Estimates for ideal, clean interfaces

a hexagonal Hf<sub>5</sub>Si<sub>3</sub>(0001)/L12 HfIr<sub>3</sub>(100) junction was studied in ML-estimated r2SCAN+rVV10, where its work of separation equals 5.43 J/m².

I4/mmm TiAl3(001) on R-3c Zr3O(10-11) was studied in ML-estimated r2SCAN+rVV10, where its work of separation equals 3.28 J/m².